Predictions of a model fitted to DFT for possibly hypothetical materials

Calculations on In₂₈Ga₃AlO₄₈ [P-1, triclinic] with ML-DD-r2SCANH with spin-orbit coupling yield an estimated band gap of 3.53 eV.
Calculations on YGa6 on H-terminated diamond(111) with ML-r2SCAN with HSE06 band edges (remark: this method failed a lab check) yield an n-SBH of 4.66 eV.
Calculations on a (010) slab of Fe₂Co₁₃ [P-1, triclinic] with an ML model of the study of adsorption in HSE06 (starting from r2SCAN's structures) yield a hydrogen adsorption energy calculated with the HSE06 hybrid functional of -0.68 eV.
With ML-r2SCAN+rVV10, we obtain for Ti₃Al(0001) with a LaRu₂(111) overlayer (remark: this method failed a lab check) a work of separation W_sep of 3.22 J/m^2.
Calculations on MnGeN [Fd-3m, cubic] with ML-DFT (r2SCAN) yield an E_f of -0.05 eV atom⁻¹.
With ML-r2SCAN+rVV10, we obtain for amorphous Al₀.₃₇Ga₀.₃₂Sn₀.₁₉Zn₀.₁₂O₁.₅₃₅ (remark: a learned potential made the glass) a ρ of 4.90 g/cm^3.
Calculations on Zr₃Si₃Br₂F [P4/mmm, tetragonal] with ML-DFT (LDA) yield a modulus of rigidity (G) of 44.3 GPa.
With ML-r2SCAN and r2SCAN+rVV10, we obtain for Sr₆Hf₃Ga₄Se₁₈ [C2/c, monoclinic] a static relative permittivity of 18.0.
With ML-DFT (r2SCAN), we obtain for CaPt₅ [P6/mmm, hexagonal] an estimated band gap of 0.00 eV.
With ML-r2SCAN with HSE06 band edges, we obtain for F on O's site in MgMoO4 [P2/c] (in the growth that favours it most) (remark: further charges may be stable) a defect formation energy E^f for a mid-gap Fermi level of -0.68 eV.
With ML-DFT (r2SCAN), we obtain for SrCu(CO3)2 [P321] (at 300 K) a monoisotopic lattice thermal conductivity of 1.63 W/(m K).
Calculations on migration of the calcium vacancy in SrCa₃Zn [P2₁/m, monoclinic] (path: the easiest) with ML-r2SCAN on a learned potential's paths yield a migration energy of 0.37 eV.
Calculations on Cs2NaGaAs2 [Ibam] with ML-r2SCANh yield a clamped-ion dielectric permittivity ε(∞) of 6.20.
With ML-DFT (r2SCAN), we obtain for Pd₄In [P-1, triclinic] a plasma frequency ωp of 5.00 eV.
Calculations on Mg3Mn4Zn3O14 [Cmc21] with ML-hybrid DFT (HSE06) yield a clamped-ion dielectric permittivity ε(∞) of 4.98.
Calculations on a (001) slab of Ce₂Nb₃Si₄ [Pnma, orthorhombic] with ML-DFT (r2SCAN) yield a surface energy of 1.79 J/m^2.
Calculations on a dilute Zn dopant in fcc copper with ML-DFT (r2SCAN) yield a solution energy referenced to the solute's elemental chemical potential of -0.26 eV.
Calculations on interstitial H in Sr2VN3 [C2/c] with ML-DD-RSH-CAM (remark: further charges may be stable) yield a (-/0) thermodynamic transition level above the valence band edge of 2.59 eV.
With ML-hybrid DFT (HSE06), we obtain for a (111) slab of Ga₂₆BiAs₂₇ [F-43m, cubic] (from the bulk band edges) an E_vac − E_VBM of 4.94 eV.
Calculations on ZrRh3 on InAs(001) with ML-DFT (r2SCAN) yield an interface energy per unit area of 0.39 J/m^2.
Calculations on Mg₃CdZn₁₂S₁₆ [I-43m, cubic] with ML-r2SCAN+rVV10 yield a CBM effective mass of 0.230 m_0.
With ML-DFT (r2SCAN), we obtain for CrMn/amorphous ZrO₂ (remark: a learned potential made the glass; this method failed a lab check) an effective work function of 4.15 eV.
With ML-HSE06+SOC, we obtain for In0.6875Ga0.3125As/In0.625Al0.375P on GaAs(001) (remark: this method failed a lab check) a valence band step from In₀.₆₂₅Al₀.₃₇₅P to In₀.₆₈₇₅Ga₀.₃₁₂₅As of 0.85 eV.
With ML-DFT (r2SCAN), we obtain for a (100) slab of Ca₃ZnO₄ [Pmmn, orthorhombic] an E_vac − E_VBM of 4.23 eV.